Machine-learning estimates, not calculations

surrogate HSE06 run on monoclinic HfO2 [P21/c], Be on the Hf site paired with Lu on the Hf site finished: binding energy (attraction positive) for Be_Hf(0) + Lu_Hf(-1) → Be_Hf–Lu_Hf(-1) = 0.8 eV
estimated HSE06 run on 3C-SiC, Cr on C's site next to O on Si's site finished: binding energy of the +2 complex = 2.29 eV